{"formula": "Eu6ITe12", "sg": "R-3", "xc": "ML-r2SCAN", "plasma frequency ω_p [eV]": 1.13}
{"formula": "Cd in Pt at 600 K", "xc": "ML-r2SCAN", "GB segregation free energy [eV]": -0.20}
{"formula": "cubic Li2AgSb (110)/tetragonal Ca4As2O (101)", "xc": "ML-r2SCAN+rVV10 with HSE06 band edges", "valence band offset E_v(Li2AgSb) − E_v(Ca4As2O) [eV]": 1.40}
{"formula": "RaVO3", "sg": "P6_3/mmc", "xc": "ML-r2SCAN", "modulus of elasticity in shear [GPa]": 63}
{"formula": "CuPd (110) coating on Sr-terminated SrMoO3 (001)", "xc": "ML-r2SCAN+rVV10", "remark": "this method failed a lab check", "separation work [J m⁻²]": 1.52}
{"formula": "Sc2Cu5", "sg": "Cmcm", "xc": "ML-r2SCAN+rVV10", "formation enthalpy [eV per atom]": -0.19}
{"formula": "Mg2HfF8", "sg": "I-42m", "xc": "ML-HSE06", "estimated energy gap [eV]": 9.39}
{"formula": "GaSbS3 (101)", "sg": "Pnma", "case": "from the bulk band edges", "xc": "ML-HSE06", "E_vac − E_VBM [eV]": 6.00}
{"formula": "ordered Hf0.5Zr1.5Ir", "sg": "Pmc2_1", "xc": "ML-r2SCAN", "estimated energy gap [eV]": 0.00}
{"formula": "melt-quenched amorphous Zn27Ge8Sb31Se34 (at.%)", "xc": "ML-r2SCAN+rVV10", "remark": "a learned potential made the glass", "mass density ρ_m [g/cm3]": 5.41}
{"formula": "BaZr on top of a-ZrO2", "xc": "ML-r2SCAN", "remark": "a learned potential made the glass", "unrelaxed W_ad [J m⁻²]": 2.87}
{"formula": "cubic LaNi2 (110) deposited on tetragonal InGaAs2 (001) [zincblende (100)]", "xc": "ML-r2SCAN+rVV10 with HSE06 band edges", "remark": "this method failed a lab check", "Schottky barrier height for electrons [eV]": -0.01}